Estimated by a model fitted to DFT

With ML-estimated hybrid DFT (HSE06), we obtain for the silicon–silicon complex (SiLa–SiLa) in A-lanthanum(III) oxide a binding energy (positive if they attract) (between neutral defects) of 0.96 eV.
With ML-estimated hybrid DFT (HSE06), we obtain for the cadmium–carbon complex (Cd_Ga–C_i) in alpha-gallium(III) nitride a binding energy (positive if they attract) (between neutral defects) of 2.44 eV.
Calculations on the chromium–sodium complex (Cr_i–Na_i) in zinc-blende Si0.5Ge0.5 (an ordered alloy) with surrogate hybrid DFT (HSE06) (remark: shallow levels aren't counted) yield a transition level above valence band (+2/+1) of 0.42 eV.
Calculations on the lithium–nitrogen complex (Li_i–N_i) in monoclinic zirconium oxide with ML-estimated hybrid DFT (HSE06) (remark: shallow levels aren't counted) yield a transition level above valence band (+2/0) of 2.27 eV.
With ML-estimated hybrid DFT (HSE06), we obtain for the beryllium–iodine complex (BeSn–IO) in cassiterite (stannic oxide) (remark: shallow levels aren't counted) a transition level above valence band (+3/+1) of 0.63 eV.
With ML-predicted hybrid DFT (HSE06), we obtain for the chlorine–nitrogen complex (ClC–NC) in zinc-blende carborundum a binding energy (positive if they attract) (between neutral defects) of 0.19 eV.
With estimated hybrid DFT (HSE06), we obtain for Sn migration by the interstitial mechanism in YOF (space group R-3m) (rhombohedral, charge 0) a migration barrier of 1.4 eV.
With ML-hybrid DFT (HSE06), we obtain for the selenium–copper complex (Se_O–Cu_i) in rock-salt magnesia a binding energy (positive if they attract) (Fermi level at the valence band's top) of -1.45 eV.
Calculations on Zr migration by the interstitial mechanism in SiO2 (space group P3221) (α-quartz, charge 0) with surrogate DFT (r2SCAN) yield a migration barrier of 0.92 eV.
Calculations on the arsenic–iron complex (As_O–Fe_i) in cuprite dicopper oxide with ML-hybrid DFT (HSE06) (remark: shallow levels aren't counted) yield a transition level above valence band (+1/0) of 1.15 eV.
Calculations on the iron–nitrogen complex (Fe_Hf–N_i) in monoclinic hafnium dioxide (space group No. 14) with estimated hybrid DFT (HSE06) (remark: shallow levels aren't counted) yield a transition level above valence band (+3/+2) of 0.66 eV.
Calculations on Br on Si's site next to interstitial F in diamond cubic Si (space group Fd-3m) with ML-hybrid DFT (HSE06) (remark: shallow levels aren't counted) yield a transition level above valence band (+1/0) of 0.9 eV.
Calculations on the rhenium–lithium complex (Re_W–Li_i) in 2H-tungsten(IV) selenide with ML-estimated hybrid DFT (HSE06) (remark: shallow levels aren't counted) yield a transition level above valence band (+1/0) of 0.91 eV.
With estimated hybrid DFT (HSE06), we obtain for the lithium–vacancy complex (LiIn–VAs) in CuAu-I ordered In0.5Ga0.5As (space group No. 115) (an ordered alloy) (remark: shallow levels aren't counted) a transition level below conduction band (+1/-1) of 0.54 eV.
With estimated DFT (r2SCAN), we obtain for nitrogen interstitial migration in bixbyite scandium(III) oxide (space group No. 206) (+1 charge state) a migration barrier of 1.49 eV.
Calculations on the scandium–manganese complex (Sc_Ti–Mn_i) in antiferrodistortive strontium titanium oxide with ML-estimated hybrid DFT (HSE06) yield a binding energy (positive if they attract) (Sc_Ti(-1) + Mn_i(0) → Sc_Ti–Mn_i(-1)) of 0.01 eV.